Machine-learning estimates, not calculations

## 3C-SiC, defect pair of magnesium replacing carbon and phosphorus replacing silicon (MgC–PSi)
ML-HSE06 results
binding energy (positive if they attract) (Fermi level at the valence band's top): -0.04 eV

## zinc-blende GaSb (space group F-43m), Fe on Ga's site next to N on Sb's site
surrogate HSE06 results
binding energy (positive if they attract) (between neutral defects): 0.35 eV